LiBrO4 (space group I-4); ML-r2SCAN meta-GGA; hole mass 11.6 m0
BeTe(110)/YNiBi(110) heterojunction; ML-r²SCAN+rVV10 with HSE06 band edges; VBM of BeTe relative to YNiBi -1.13 eV
AgBiOSe (space group P4/nmm); ML-r2SCAN meta-GGA; hole mass 0.65 m0
amorphous Zr71Ca29 oxide; ML-r²SCAN+rVV10 (remark: a learned potential made the glass); material density 4.78 g/cm3
(2 1 1)-oriented Nb2Hg2O7 surface (space group Fd-3m); ML-r2SCAN meta-GGA; ionization potential 6.42 eV
R-3m Ba3V2O8(0001) on Fd-3m Si(100); ML-r²SCAN+rVV10 with HSE06 band edges; VBM of Ba3V2O8 relative to Si -2.56 eV
BeMgTe2 (space group P-4m2); ML-r²SCAN+rVV10; conduction-band effective mass 0.37 m0
ScSmO3 (space group P2_1/m); ML-r²SCANh; static dielectric constant 13.5
amorphous Al28.4Mg15.9O50.1N5.6; ML-HSE06 hybrid DFT (remark: a learned potential made the glass); estimated energy gap including band tails 4.05 eV
Co(10-10)–1L ZrSe2 interface; ML-r²SCAN+rVV10; work of separation without relaxation 1.30 J/m^2
CsY3O5 (space group Pnma), (010) surface; ML-r²SCAN+rVV10; ionization potential 3.69 eV
amorphous tin-tellurium-selenium-sulfur (24 at.% Sn, 41 at.% Te, 29 at.% Se and 6 at.% S); ML-r2SCAN meta-GGA (remark: a learned potential made the glass); static dielectric constant 23.6
amorphous Al25.7Zn17.9O56.4; ML-r²SCAN with HSE06's shift (remark: a learned potential made the glass; this method failed a lab check); estimated Tauc gap energy ET 3.81 eV
NbIr3 contact on InAs(100); ML-r2SCAN meta-GGA; interface energy per unit area 1.33 J/m^2
amorphous germanium-antimony-tellurium-selenium (33 at.% Ge, 22 at.% Sb, 11 at.% Te and 34 at.% Se); ML-r2SCAN meta-GGA (remark: a learned potential made the glass); static dielectric constant 27.1
amorphous Pr0.6Si0.4O1.24N0.31 on 4H-SiC; ML-r²SCAN with hybrid band edges (remark: a learned potential made the glass; this method failed a lab check; 4f levels left out); conduction-edge offset (Pr0.6Si0.4O1.24N0.31 relative to 4H-SiC) 1.02 eV
Y0.5Bi0.5Ga0.25Lu0.75O3–SrSnO3 heterointerface, strained to PbTiO3 (001); an ML model of a dielectric-dependent hybrid + spin-orbit coupling (remark: this method failed a lab check); VBM of Y0.5Bi0.5Ga0.25Lu0.75O3 relative to SrSnO3 1.94 eV
C8H10Br2O4Pb2 (space group P2_1/c); ML-r²SCAN+rVV10; hole mass 1.79 m0
Nd2NBr3 (space group Pnma), at 300 K; ML-r2SCAN meta-GGA; lattice thermal conductivity κ_pure of isotopically pure material 1.02 W/m-K
Cu2BaGeS4 (space group P3_121); ML-r2SCAN meta-GGA; conduction-band effective mass 0.31 m0
Cd0.1875Mg0.8125S/AlAs0.1875P0.8125 on GaAs(001); ML-HSE06 + spin-orbit coupling (remark: this method failed a lab check); VBM of Cd0.1875Mg0.8125S relative to AlAs0.1875P0.8125 -1.63 eV
C20H18N2O2Br2 (space group P-1); ML-r²SCAN+rVV10; E_f -0.09 eV/atom
amorphous W48B30Nb22; ML-r2SCAN meta-GGA (remark: a learned potential made the glass); per-atom formation energy 0.00 eV/atom
Mo5Be10Ti2Ca4 (space group P4mm); ML-r2SCAN meta-GGA; estimated electronic band gap 0.00 eV
BiAlO3–SrHf0.25Ge0.75O3 heterointerface, strained to SrTiO3 (001); an ML model of a dielectric-dependent hybrid + spin-orbit coupling (remark: this method failed a lab check); CBM of SrHf0.25Ge0.75O3 relative to BiAlO3 1.20 eV
BL InOBr; ML-r²SCAN+rVV10 (remark: this method failed a lab check); interlayer separation energy 0.214 J/m^2
amorphous Zn19.6Ge8.1W6.5Sc4.2O61.6; ML-r²SCAN+rVV10 (remark: a learned potential made the glass); material density 5.48 g/cm3
(1 1 -1)-oriented Be3GeTe5 surface (space group P1); ML-r²SCAN+rVV10; ionization potential 5.31 eV
TaMo2O8 (space group Cm); ML-r²SCAN+U and HSE06; static dielectric constant 13.6
ScPt3 contact on Si(100); ML-r2SCAN meta-GGA; interface energy per unit area -0.16 J/m^2
ZrBa3S5 (space group P4/mmm); ML-r2SCAN meta-GGA; high-frequency dielectric constant ε∞ 5.91
Hg0.125Mg0.875Te–Cd0.125Mg0.875Te heterointerface, strained to CdTe (001); ML-HSE06 + spin-orbit coupling (remark: this method failed a lab check); VBM of Hg0.125Mg0.875Te relative to Cd0.125Mg0.875Te 0.08 eV